Machine-learning estimates for materials that may not exist (not simulated directly):

crystal; space group; system; theory; remark; result
WMnSrO6; Pmmm; (011) slab, from the bulk band edges; ML-HSE06; -; ionization potential 7.67 eV
Mo2MnPr2NaO9; P1; -; ML-r2SCAN+U; -; bulk modulus K 155 GPa
MgCa3Na4Cs8H20; I4mm; -; ML-HSE06; -; estimated VBM–CBM gap 3.68 eV
Pb3CuPt4; P-1; -; ML-r2SCAN+rVV10; -; estimated VBM–CBM gap 0.00 eV
K2N4H12SO4; P-421c; -; ML-r2SCAN+rVV10; -; me* 0.53 m₀
ferroelectric orthorhombic ZrO2(110) grown on orthorhombic BaPbO3(100); -; -; ML-r2SCAN+rVV10 with HSE06 band edges; -; Ev(film) - Ev(substrate) -0.61 eV
SrCuAs; P63/mmc; As vacancy; ML-DD-RSH-CAM; further charges may be stable; trap level Et − Ev (+1/0) 0.54 eV
Zr2H17C6N6O3F; P-1; -; ML-HSE06; -; estimated VBM–CBM gap 5.00 eV